Surrogate-model predictions for real and hypothetical materials

Calculations on the Ga0.875In0.125As–Al0.5625In0.4375As heterointerface, (001) orientation, at the in-plane lattice constant of GaAs with ML-HSE06 + spin-orbit coupling (remark: this method failed a lab check) yield a hole barrier from the first layer into the second of 0.2 eV.
With ML-HSE06 + spin-orbit coupling, we obtain for the AlP0.125As0.875–In0.1875Al0.75Ga0.0625As heterointerface, (001) orientation, at the in-plane lattice constant of InAs (remark: this method failed a lab check) a hole barrier from the first layer into the second of -0.1 eV.
Calculations on the GaSb0.25As0.75–Ge0.3125Si0.6875 heterointerface, (110) orientation, at the in-plane lattice constant of Ge with ML-HSE06 + spin-orbit coupling (remark: this method failed a lab check) yield a hole barrier from the first layer into the second of 0.3 eV.
Calculations on the In0.5625Ga0.4375As0.0625Sb0.9375–Zn0.375Cd0.25Mg0.375Se heterointerface, (001) orientation, at the in-plane lattice constant of In0.125Al0.875Sb with ML-HSE06 + spin-orbit coupling (remark: this method failed a lab check) yield a hole barrier from the first layer into the second of 1.6 eV.
With ML-HSE06 + spin-orbit coupling, we obtain for the ZnTe0.3125Se0.6875–Ga0.375In0.625P heterointerface, (001) orientation, at the in-plane lattice constant of Si0.28125Ge0.59375Sn0.125 (remark: this method failed a lab check) a hole barrier from the first layer into the second of 0.0 eV.
Calculations on the AlSb–Al0.125Ga0.875As0.5P0.5 heterointerface, (001) orientation, at the in-plane lattice constant of GaSb with ML-HSE06 + spin-orbit coupling (remark: this method failed a lab check) yield a hole barrier from the first layer into the second of 0.0 eV.
With ML-HSE06 + spin-orbit coupling, we obtain for the AlSb–Al0.5Ga0.5As0.5625Sb0.4375 heterointerface, (001) orientation, at the in-plane lattice constant of In0.625Al0.375As (remark: this method failed a lab check) a hole barrier from the first layer into the second of 0.2 eV.
Calculations on the Mg0.25Cd0.75Te–CdTe heterointerface, (001) orientation, at the in-plane lattice constant of Zn0.375Cd0.625Te with ML-HSE06 + spin-orbit coupling (remark: this method failed a lab check) yield a hole barrier from the first layer into the second of -0.2 eV.
With ML-HSE06 + spin-orbit coupling, we obtain for the Ga0.25Al0.75P–Ga0.875In0.125As heterointerface, (110) orientation, at the in-plane lattice constant of GaAs (remark: this method failed a lab check) a hole barrier from the first layer into the second of -0.9 eV.
Calculations on Mg0.3125Zn0.6875O/Al0.625Ga0.375N on AlN(0001) with ML-HSE06 + spin-orbit coupling (remark: this method failed a lab check) yield a hole barrier from the first layer into the second of 0.3 eV.
Calculations on the GaP0.75As0.25–Al0.75In0.25P heterointerface, (001) orientation, at the in-plane lattice constant of Ge0.96875Sn0.03125 with ML-HSE06 + spin-orbit coupling (remark: this method failed a lab check) yield a hole barrier from the first layer into the second of 0.6 eV.
With ML-HSE06 + spin-orbit coupling, we obtain for In0.6875Al0.3125As/In0.1875Al0.8125As0.375Sb0.625 on InP(001) (remark: this method failed a lab check) a hole barrier from the first layer into the second of -0.4 eV.